Compound; Method; Remark; Predicted optical band gap (Tauc) [eV]
B0.74Ta0.26O1.76 glass; ML-r²SCAN with HSE06's shift; "a learned potential made the glass; this method failed a lab check"; 5.22
Ge0.07Se0.86S0.07 glass; ML-r²SCAN with HSE06's shift; "a learned potential made the glass; this method failed a lab check"; 1.58
Al0.54Hf0.35Ti0.11O1.73 glass; ML-r²SCAN with HSE06's shift; "a learned potential made the glass; this method failed a lab check"; 4.32
Ga0.38Ag0.2Sb0.42 glass; ML-r²SCAN with HSE06's shift; "a learned potential made the glass; this method failed a lab check"; 0.33
Hf0.82Si0.18O2 glass; ML-r²SCAN with HSE06's shift; "a learned potential made the glass; this method failed a lab check"; 5.64
Ti0.78Bi0.11W0.11O2.06 glass; ML-r²SCAN with HSE06's shift; "a learned potential made the glass; this method failed a lab check"; 3.83
Sb0.24P0.37Se0.39 glass; ML-r²SCAN with HSE06's shift; "a learned potential made the glass; this method failed a lab check"; 1.21
amorphous Lu45Y41Al14 oxynitride with 50% N; ML-r²SCAN with HSE06's shift; "a learned potential made the glass; this method failed a lab check"; 3.17
W0.29Ti0.17Te0.49Se0.05 glass; ML-r²SCAN with HSE06's shift; "a learned potential made the glass; this method failed a lab check"; 1.58
silicon lanthanum calcium oxynitride glass (La/(Si+La+Ca) = 0.23, Ca/(Si+La+Ca) = 0.14, N/(N+O) = 0.22); ML-r²SCAN with HSE06's shift; "a learned potential made the glass; this method failed a lab check"; 5.09
amorphous P7Pb64Se29; ML-r²SCAN with HSE06's shift; "a learned potential made the glass; this method failed a lab check"; 0.95
Ge0.48Zr0.24Si0.23Ti0.05O2 glass; ML-r²SCAN with HSE06's shift; "a learned potential made the glass; this method failed a lab check"; 5.18
Hf0.58La0.35Ta0.07O1.86 glass; ML-r²SCAN with HSE06's shift; "a learned potential made the glass; this method failed a lab check"; 5.29
amorphous Al59Sb8Se33; ML-r²SCAN with HSE06's shift; "a learned potential made the glass; this method failed a lab check"; 1.78
In0.1Sb0.46Se0.37S0.07 glass; ML-r²SCAN with HSE06's shift; "a learned potential made the glass; this method failed a lab check"; 0.58
Ta0.56Ge0.03Sb0.41 glass; ML-r²SCAN with HSE06's shift; "a learned potential made the glass; this method failed a lab check"; 2.10